{"formula": "Sb4Te3O3", "sg": "#18", "xc": "ML-r2SCAN", "mean linear thermal expansion at 300 K [ppm/K]": 17.9}
{"formula": "film of L10 MnPt(001) on tetragonal Ga2AsP(001) [zincblende (100)]", "xc": "ML-r²SCAN+rVV10 with HSE06 band edges", "remark": "this method failed a lab check", "electron barrier [eV]": 1.13}
{"formula": "Mo3P on GaN(0001)", "xc": "ML-r²SCAN with HSE06 band edges", "remark": "this method failed a lab check", "electron barrier [eV]": 0.88}
{"formula": "NbTaO5", "sg": "#2", "xc": "ML-r2SCAN", "bulk modulus [GPa]": 136}
{"formula": "Rh (rhodium)", "sg": "#225", "case": "dilute Sc solute", "xc": "ML-r2SCAN", "heat of solution from its element [eV]": -2.36}
{"formula": "SrBa4O4", "sg": "#107", "xc": "ML-r2SCAN", "formation energy [eV/atom]": -2.45}
{"formula": "Nb2Te2O11", "sg": "#15", "xc": "ML-r2SCAN", "shear modulus [GPa]": 89}
{"formula": "Ti20Ge12AsN3", "sg": "#65", "xc": "ML-PBEsol", "shear modulus [GPa]": 96}
{"formula": "IrKF4", "sg": "#62", "case": "v_F", "xc": "ML-HSE06", "remark": "further charges may be stable", "transition level above valence band (0/-1) [eV]": 2.08}
{"formula": "SiO2–La2O3–Y2O3 glass (91.3 mol% SiO2, 6 mol% La2O3, 2.7 mol% Y2O3)", "xc": "an ML model of a learned potential", "density [g/cm³]": 2.77}
{"formula": "CuBi2SbSe5", "sg": "#36", "xc": "ML-HSE06", "estimated band gap [eV]": 0.80}
{"formula": "Sb (antimony)", "sg": "#139", "case": "dilute Rh solute", "xc": "ML-r2SCAN", "heat of solution from its element [eV]": -0.34}
{"formula": "SmRbSe4", "sg": "#125", "xc": "ML-HSE06", "remark": "4f levels left out", "estimated band gap [eV]": 1.32}
{"formula": "indium aluminum zinc tin oxide glass (Al/(In+Al+Zn+Sn) = 0.29, Zn/(In+Al+Zn+Sn) = 0.22, Sn/(In+Al+Zn+Sn) = 0.18)", "xc": "ML-r²SCAN+rVV10", "remark": "a learned potential made the glass", "formation energy [eV/atom]": -2.15}
{"formula": "Zn6RhY2 (0001)", "sg": "#164", "xc": "ML-r2SCAN", "work function [eV]": 3.72}
{"formula": "AlPO4 (aluminum phosphate)", "sg": "#87", "case": "(121) face", "xc": "ML-RPBE", "adsorption energy of H by RPBE [eV]": 0.85}
{"formula": "trigonal Co2AlSi2(0001)/hexagonal Sc5Si3(10-11) interface", "xc": "ML-r²SCAN+rVV10", "remark": "this method failed a lab check", "work of separation [J/m²]": 2.93}
{"formula": "Re3CsS4I2", "sg": "#14", "xc": "ML-r²SCAN+rVV10", "hole mass [m_e]": 4.2}
{"formula": "Au6Zn9Tl5Sr20 (121)", "sg": "#87", "xc": "ML-r2SCAN", "surface energy [J/m2]": 0.57}
{"formula": "SrSiON glass (29.5 at.% Sr, 15.9 at.% Si, 40.9 at.% O and 13.6 at.% N)", "xc": "an ML model of a learned potential", "density [g/cm³]": 4.01}
{"formula": "PtTe2/ML WSi2N4", "xc": "ML-r²SCAN+rVV10", "unrelaxed work of separation [J/m²]": 0.28}
{"formula": "Sb(0001) on Al-ended Ti3AlC2(0001) (312 MAX structure)", "xc": "ML-r²SCAN+rVV10", "remark": "this method failed a lab check", "work of separation [J/m²]": 0.84}
{"formula": "Ga-Te-Si glass (33 at.% Te and 15 at.% Si, balance Ga)", "xc": "ML-HSE06", "remark": "a learned potential made the glass", "estimated gap without tail states [eV]": 1.66}
{"formula": "SrSc2Se4", "sg": "Pmmn", "xc": "ML-r2SCAN", "bulk modulus [GPa]": 53}